Surrogate-model predictions

m-HfO₂, Nᵢ-La_Hf | ML-HSE06 | binding energy E_b for (La_Hf-Nᵢ)• from La_Hf′ + Nᵢ•• (isolated defects minus complex): 0.92 eV